Wherever a method is named below, the value is a machine-learned estimate of what it would give, not a calculation or measurement. Some random noise has been added.

With exchange and correlation described by ML-estimated r2SCAN, the best-site segregation energy for a substitutional N atom at the interface of Y$_{3}$Si$_{5}$ on SiGe(100) (remark: an idealized interface) is about -2.35 eV.
If ML-estimated HSE06 is used for the Cl$_\text{i}$–S$_\text{i}$ center in zinc-blende GaSb (F-43m), the resulting binding energy (positive if they attract) (between neutral defects) is about 1.47 eV.
Using ML-estimated HSE06, we find that the binding energy (positive if they attract) (between neutral defects) for the F–Au complex (F_i–Au_B) in c-boron nitride is about 1.8 eV.
When a substitutional Ga atom at the ScRu/Si(100) interface (remark: an idealized interface) is treated with ML-estimated r2SCAN, the segregation energy (negative when the best interface site is more stable than a site inside the semiconductor) is -0.5 eV.
Our ML-estimated r2SCAN estimate of the energy of segregation (dopant at the optimal interface site minus dopant in the semiconductor) for Be at a site normally held by Si at the ScSi (CrB type)/Si(111) interface (remark: an idealized interface) is -1.8 eV.
Using ML-estimated r2SCAN, we find that the interfacial dopant segregation energy for substitutional N on the Si site sitting between the CaGe (CrB type) film and the Si(100) surface (remark: an idealized interface) is about -1.30 eV.
Next is an interstitial H atom added to the vacancy-centred Ga3V cluster in diamond-cubic Ge (Fd-3m) (remark: all defects neutral), where ML-estimated HSE06 puts the interstitial trapping energy at 2.15 eV.
